Ti2MnMo2 (R-3m); ML-r2SCAN; fractional change in magnetic moment per fractional change in volume 2.63
CoAu2 (P-3m1); ML-r2SCAN; fractional change in magnetic moment per fractional change in volume 0.42
RbNa2Mn3(P2O7)2Cl (C2/c); ML-r²SCAN+U; fractional change in magnetic moment per fractional change in volume 0.03
Gd2As2O7 (C2/m); ML-r²SCAN+U; fractional change in magnetic moment per fractional change in volume 0.02
TiMoN2 (Pmm2); ML-r2SCAN; fractional change in magnetic moment per fractional change in volume 4.70
Hf3Ta3Ti3V2Sb10 (Cm); ML-r2SCAN; fractional change in magnetic moment per fractional change in volume 3.20
Ti2Co12Si7 (P-6); ML-r2SCAN; fractional change in magnetic moment per fractional change in volume 3.03
Ce2SbN (P4/nmm); ML-r²SCAN+rVV10; fractional change in magnetic moment per fractional change in volume 0.59
VPtGe (R3m); ML-r2SCAN; fractional change in magnetic moment per fractional change in volume 1.68
Mn2Co2Ni2AgMg (P-4m2); ML-r2SCAN; fractional change in magnetic moment per fractional change in volume 0.49
MnPa6C3As6 (C2/m); ML-r2SCAN; fractional change in magnetic moment per fractional change in volume 0.67
K2Co3V2O8(OH)2 (C2/m); ML-r²SCAN+U; fractional change in magnetic moment per fractional change in volume 0.03